Machine-learning estimates, not calculations

Formula; Method; Remark; W_sep [J m⁻²]
cubic RuTe2 (100) deposited on half-Heusler YNiSb (100); ML-estimated r²SCAN+rVV10; -; 1.61
hexagonal Tm (0001) deposited on tetragonal Pt2Si (112); ML-estimated r²SCAN+rVV10; -; 4.38
I41md NbAs(001) on P4/nmm WO3(001); ML-estimated r²SCAN+rVV10; this method failed a lab check: work of separation; 2.08
rhombohedral NaYS2 (0001) deposited on tetragonal Ca4As2O (101); ML-estimated r²SCAN+rVV10; -; 0.88
Ir(111) on V2C(110) (ζ-Fe2N structure); ML-estimated r²SCAN+rVV10; this method has passed no lab check, and failed one on pairs that react; 5.31
hexagonal CrSb (0001) deposited on cubic Nb3Ge (111); ML-estimated r²SCAN+rVV10; -; 3.1
hexagonal YSi2 (10-10) deposited on face-centered cubic Au (111); ML-estimated r²SCAN+rVV10; -; 2.22
Ta (110)/PtSi (210) interface; ML-estimated r²SCAN+rVV10; this method has passed no lab check, and failed one on pairs that react; 3.78
P6/mmm TiB2(0001) on Im-3m W(110); ML-estimated r²SCAN+rVV10; -; 6.38
zircon GdVO4 (100) deposited on orthorhombic Ba2ZnAs2 (010); ML-estimated r²SCAN+rVV10; -; 0.83
cubic ScPt (110) deposited on orthorhombic Y3Ge5 (001); ML-estimated r²SCAN+rVV10; -; 2.17
face-centered cubic Al (111) deposited on orthorhombic ZnGeN2 (100); ML-estimated r²SCAN+rVV10; this method failed a lab check: work of separation; 2.01